# ML estimates

Within ML-DFT (r2SCAN), an amorphous SiO$_{2}$–HfO$_{2}$ dielectric stack incorporating a layer of Be–Bi–O with cation fractions of 75% Be and 25% Bi (remark: a learned potential made the glass; this method failed a lab check; the HfO2 is largely crystalline) is found to have a threshold shift of -0.178 V.
Within ML-DFT (r2SCAN), an amorphous SiO$_{2}$–HfO$_{2}$ dielectric stack incorporating a layer of Mg–Zr–O with cation fractions of 50% Mg and 50% Zr (remark: a learned potential made the glass; this method failed a lab check; the HfO2 is largely crystalline) is found to have a threshold shift of -0.186 V.
an amorphous SiO$_{2}$–HfO$_{2}$ dielectric stack incorporating a layer of Dy–Ce–O with cation fractions of 75% Dy and 25% Ce was studied in ML-DFT (r2SCAN) (remark: a learned potential made the glass; this method failed a lab check; the HfO2 is largely crystalline), where its threshold shift equals -0.437 V.
Within ML-DFT (r2SCAN), an amorphous SiO$_{2}$–HfO$_{2}$ dielectric stack incorporating a layer of Gd–Sc–O with cation fractions of 75% Gd and 25% Sc (remark: a learned potential made the glass; this method failed a lab check; the HfO2 is largely crystalline) is found to have a threshold shift of -0.380 V.
Within ML-DFT (r2SCAN), a-SiO$_{2}$/RaO_x/a-HfO$_{2}$ (remark: a learned potential made the glass; this method failed a lab check; the HfO2 is largely crystalline) is found to have a threshold shift of -1.120 V.
Within ML-DFT (r2SCAN), an amorphous SiO$_{2}$/HfO$_{2}$ stack with an oxide layer whose cations are 50% silver and 50% strontium at a combined areal density of 10.9×10¹⁴ cm⁻² (remark: a learned potential made the glass; this method failed a lab check; the HfO2 is largely crystalline) is found to have a threshold shift of -1.169 V.
an amorphous SiO$_{2}$–HfO$_{2}$ dielectric stack incorporating a layer of Li–Sc–O with cation fractions of 75% Li and 25% Sc was studied in ML-DFT (r2SCAN) (remark: a learned potential made the glass; this method failed a lab check; the HfO2 is largely crystalline), where its threshold shift equals -0.715 V.
Within ML-DFT (r2SCAN), an amorphous SiO$_{2}$–HfO$_{2}$ dielectric stack incorporating a layer of Gd–Na–O with cation fractions of 75% Gd and 25% Na (remark: a learned potential made the glass; this method failed a lab check; the HfO2 is largely crystalline) is found to have a threshold shift of -0.849 V.
Within ML-DFT (r2SCAN), an amorphous SiO$_{2}$–HfO$_{2}$ dielectric stack incorporating a layer of Mg–Sn–O with cation fractions of 50% Mg and 50% Sn (remark: a learned potential made the glass; this method failed a lab check; the HfO2 is largely crystalline) is found to have a threshold shift of -0.164 V.
an amorphous SiO$_{2}$–HfO$_{2}$ dielectric stack incorporating a layer of B–Tc–O with cation fractions of 75% B and 25% Tc was studied in ML-DFT (r2SCAN) (remark: a learned potential made the glass; this method failed a lab check; the HfO2 is largely crystalline), where its threshold shift equals -0.252 V.
an amorphous SiO$_{2}$–HfO$_{2}$ dielectric stack incorporating a layer of Gd–Li–O with cation fractions of 50% Gd and 50% Li was studied in ML-DFT (r2SCAN) (remark: a learned potential made the glass; this method failed a lab check; the HfO2 is largely crystalline), where its threshold shift equals -0.703 V.
Within ML-DFT (r2SCAN), an amorphous SiO$_{2}$–HfO$_{2}$ dielectric stack incorporating a layer of Ce–U–O with cation fractions of 75% Ce and 25% U (remark: a learned potential made the glass; this method failed a lab check; the HfO2 is largely crystalline) is found to have a threshold shift of -0.432 V.
Within ML-DFT (r2SCAN), amorphous SiO2/HfO2 with an oxide layer of 75% Na and 25% Ti (remark: a learned potential made the glass; this method failed a lab check; the HfO2 is largely crystalline) is found to have a threshold shift of -1.326 V.
Within ML-DFT (r2SCAN), an amorphous SiO$_{2}$–HfO$_{2}$ dielectric stack incorporating a layer of Sr–Gd–O with cation fractions of 75% Sr and 25% Gd (remark: a learned potential made the glass; this method failed a lab check; the HfO2 is largely crystalline) is found to have a threshold shift of -1.007 V.
Within ML-DFT (r2SCAN), an amorphous SiO$_{2}$–HfO$_{2}$ dielectric stack incorporating a layer of P–Pa–O with cation fractions of 75% P and 25% Pa (remark: a learned potential made the glass; this method failed a lab check; the HfO2 is largely crystalline) is found to have a threshold shift of -0.555 V.
an amorphous SiO$_{2}$–HfO$_{2}$ dielectric stack incorporating a layer of Eu–Be–O with cation fractions of 75% Eu and 25% Be was studied in ML-DFT (r2SCAN) (remark: a learned potential made the glass; this method failed a lab check; the HfO2 is largely crystalline), where its threshold shift equals -0.345 V.
Within ML-DFT (r2SCAN), an amorphous SiO$_{2}$–HfO$_{2}$ dielectric stack incorporating a layer of Ba–Al–O with cation fractions of 75% Ba and 25% Al (remark: a learned potential made the glass; this method failed a lab check; the HfO2 is largely crystalline) is found to have a threshold shift of -1.076 V.
amorphous SiO2/HfO2 with an oxide layer of 50% Al and 50% La was studied in ML-DFT (r2SCAN) (remark: a learned potential made the glass; this method failed a lab check; the HfO2 is largely crystalline), where its threshold shift equals -0.351 V.
amorphous SiO2/HfO2 with an oxide layer of 75% Li and 25% Ta was studied in ML-DFT (r2SCAN) (remark: a learned potential made the glass; this method failed a lab check; the HfO2 is largely crystalline), where its threshold shift equals -0.818 V.
an amorphous SiO$_{2}$–HfO$_{2}$ dielectric stack incorporating a layer of Cs–Sc–O with cation fractions of 75% Cs and 25% Sc was studied in ML-DFT (r2SCAN) (remark: a learned potential made the glass; this method failed a lab check; the HfO2 is largely crystalline), where its threshold shift equals -1.746 V.
an amorphous SiO$_{2}$–HfO$_{2}$ dielectric stack incorporating a layer of Pr–Ti–O with cation fractions of 75% Pr and 25% Ti was studied in ML-DFT (r2SCAN) (remark: a learned potential made the glass; this method failed a lab check; the HfO2 is largely crystalline), where its threshold shift equals -0.460 V.
Within ML-DFT (r2SCAN), amorphous SiO2/HfO2 with an oxide layer of 50% Dy and 50% Tl, at 3.6×10¹⁴ cations/cm² (remark: a learned potential made the glass; this method failed a lab check; the HfO2 is largely crystalline) is found to have a threshold shift of -0.795 V.
an amorphous SiO$_{2}$–HfO$_{2}$ dielectric stack incorporating a layer of Ba–Be–O with cation fractions of 75% Ba and 25% Be was studied in ML-DFT (r2SCAN) (remark: a learned potential made the glass; this method failed a lab check; the HfO2 is largely crystalline), where its threshold shift equals -1.161 V.
Within ML-DFT (r2SCAN), a-SiO$_{2}$/a-HfO$_{2}$ (Al oxide layer, 3.6×10¹⁴ cations cm⁻²) (remark: a learned potential made the glass; this method failed a lab check; the HfO2 is largely crystalline) is found to have a threshold shift of 0.200 V.